ML-HSE06 predicts that SrV2O6 (P4/mnc) has a largest local moment of 0.83 μB.
ML-r²SCAN predicts that Gd3GaS6 (Cmc21) has a hole effective mass along [001] of 1.06 m_e.
ML-r²SCAN predicts that GeO₄Y (P2/c) has a centroid of the phonon DOS of 388 cm-1.
ML-r²SCAN gives Ca₃Ga₃₅La₂Ni₂₅ (Imm2) an average interband dielectric loss factor ε″ over the 800–2500 nm band of 43.5.